ML-r2SCAN+rVV10 gives YScBeIn2Se [P4/mmm] a K$_0$ of 75 GPa.

ML-r²SCAN predicts that ScCo$_7$Ga$_{16}$ [C2/m] has a K$_0$ of 113 GPa.

ML-r²SCAN predicts that Ti5ZnB8 [P-6m2] has a K$_0$ of 214 GPa.

ML-r²SCAN predicts that Ag5Zn2Ga4 [C2/m] has a K$_0$ of 84 GPa.